| formula | symmetry | method | energy separation to the next valence band of the same spin [eV] |
|---|---|---|---|
| NaCsU2S5 | I4/mcm | ML-r2SCAN | 0.006 |
| monoclinic F2OOs | P21/c | ML-r2SCAN | 0.001 |
| rhombohedral F3NiRb | R-3m | ML-r2SCAN+U | 0.000 |
| tetragonal O4RuW | P-421c | ML-r2SCAN+U | 0.013 |